These calculated values have been blurred a little, so none is exact

approximate HSE gives a defect pair of a substitutional Al impurity and a substitutional Be impurity in cubic diamond (carbon) a binding energy for (Al(C)-Be(C)) (q = -1) from Al(C) (q = -1) + Be(C) (q = 0) (positive means attraction) of 5.02 eV.